Estimated by a model fitted to DFT

At the ML-predicted r2SCAN+rVV10 level, the TaP(101) (I41md)/YbHg(110) (Pm-3m) interface shows an interfacial work of separation of 2.39 J/m^2.

According to ML-predicted r2SCAN+rVV10, Pmn21 Ag3AsS4(010) on I4/mcm CsN3(100) has an interfacial work of separation of 0.38 J/m^2.

At the ML-predicted r2SCAN+rVV10 level, the TbAs(100) (Fm-3m)/RuO2(100) (P42/mnm) interface shows an interfacial work of separation of 2.1 J/m^2.

At the ML-predicted r2SCAN+rVV10 level, the ZnGa2Te4(100) (I-4)/FeSe2(101) (Pnnm) interface shows an interfacial work of separation of 0.49 J/m^2.

At the ML-predicted r2SCAN+rVV10 level, tetragonal zirconia-type HfO2(001) covered by Zn(0001) (remark: this method failed a lab check: a work of adhesion's change between two substrates) shows an interfacial work of separation of 0.45 J/m^2.

According to ML-predicted r2SCAN+rVV10, the Zr(10-10) (P63/mmc)/YAlO3(100) (Pnma) interface (remark: this method failed a lab check: work of separation) has an interfacial work of separation of 2.29 J/m^2.

At the ML-predicted r2SCAN+rVV10 level, the VIr3(111) (Pm-3m)/Pt2Si3(0001) (P63/mmc) interface shows an interfacial work of separation of 3.63 J/m^2.

At the ML-predicted r2SCAN+rVV10 level, the NbIr3(110) (Pm-3m)/YPtSb(110) (F-43m) interface (remark: this method failed a lab check: work of separation) shows an interfacial work of separation of 3.76 J/m^2.

According to ML-predicted r2SCAN+rVV10, the FePt(101) (P4/mmm)/TaN(10-11) (P-6m2) interface has an interfacial work of separation of 4.15 J/m^2.

At the ML-predicted r2SCAN+rVV10 level, the NbN(10-10) (P-6m2)/La4Ti3O12(0001) (R-3) interface (remark: this method failed a lab check: work of separation) shows an interfacial work of separation of 0.77 J/m^2.

At the ML-predicted r2SCAN+rVV10 level, the SnSe(010) (Cmcm)/ZnIn2Te4(100) (I-4) interface shows an interfacial work of separation of 0.26 J/m^2.

According to ML-predicted r2SCAN+rVV10, the Li(100) (Im-3m)/BaI2(101) (Pnma) interface (remark: this method failed a lab check: work of separation) has an interfacial work of separation of 0.49 J/m^2.

According to ML-predicted r2SCAN+rVV10, the NbIr(100) (P4/mmm)/KDyS2(10-14) (R-3m) interface (remark: this method failed a lab check: work of separation) has an interfacial work of separation of 1.84 J/m^2.

At the ML-predicted r2SCAN+rVV10 level, the MnPt(110) (P4/mmm)/NbSi2(0001) (P6222) interface shows an interfacial work of separation of 3.72 J/m^2.

According to ML-predicted r2SCAN+rVV10, Pm-3m PrHg(110) on Pm-3n Nb3Au(100) has an interfacial work of separation of 2.65 J/m^2.

At the ML-predicted r2SCAN+rVV10 level, LaInO3(010) covered by Tl(0001) (remark: this method failed a lab check: a work of adhesion's change between two substrates) shows an interfacial work of separation of 1.7 J/m^2.

At the ML-predicted r2SCAN+rVV10 level, C-terminated W2C(110) covered by Al(001) (remark: this method has passed no lab check, and failed one on pairs that react) shows an interfacial work of separation of 2.68 J/m^2.

According to ML-predicted r2SCAN+rVV10, the Ba2Nb5O9(001) (P4/mmm)/SiO2(100) (P41212) interface (remark: this method failed a lab check: work of separation) has an interfacial work of separation of 2.16 J/m^2.

According to ML-predicted r2SCAN+rVV10, the Ac(111) (Fm-3m)/ScNi2(111) (Fd-3m) interface has an interfacial work of separation of 2.91 J/m^2.

At the ML-predicted r2SCAN+rVV10 level, the W(110) (Im-3m)/BiVO4(010) (Pbcn) interface (remark: this method failed a lab check: work of separation) shows an interfacial work of separation of 1.96 J/m^2.

According to ML-predicted r2SCAN+rVV10, the ZrO2(101) (P42/nmc)/CaSO4(001) (Cmcm) interface has an interfacial work of separation of 0.83 J/m^2.

According to ML-predicted r2SCAN+rVV10, the SrCaGe(001) (Pnma)/Nb2O5(100) (C2/c) interface has an interfacial work of separation of 1.13 J/m^2.

According to ML-predicted r2SCAN+rVV10, the CoGa3(100) (P42/mnm)/Ho(0001) (P63/mmc) interface has an interfacial work of separation of 3.26 J/m^2.

At the ML-predicted r2SCAN+rVV10 level, the PdGa(110) (P213)/Ir3Ge7(110) (Im-3m) interface shows an interfacial work of separation of 2.45 J/m^2.